Estimates for ideal, clean interfaces

Q: What does ML-r²SCAN+rVV10 give for a ZrB$_{2}$(0001) [P6/mmm]/NdSF(001) [P4/nmm] stack (remark: this method failed a lab check: work of separation)?
A: The ideal work of separation is 2.48 J/m2.

Q: What does ML-r²SCAN+rVV10 give for a MgAu(111) [Pm-3m]/W(100) [Im-3m] stack?
A: The ideal work of separation is 3.27 J/m2.

Task: estimate the ML-r²SCAN+rVV10 result for Pm-3n W(110) on P42/mnm GeO2(110) (remark: this method failed a lab check: work of separation).
Answer: ideal work of separation 2.26 J/m2

Task: estimate the ML-r²SCAN+rVV10 result for an YSi$_{2}$(10-10) [P6/mmm]/ZrTe$_{2}$(0001) [P-3m1] stack.
Answer: ideal work of separation 0.37 J/m2